Learned estimates of DFT results for real and hypothetical materials

[ML-r2SCAN] Y4ScSe4 in I4/m, #87, (100) surface plane: surface energy = 0.74 J/m^2